At the ML-r2SCAN with HSE06 band edges level, an oxygen-for-fluorine substitution (OF) in beta-AlF3 (remark: further charges may be stable) shows a transition level above valence band (0/-1) of 5.24 eV.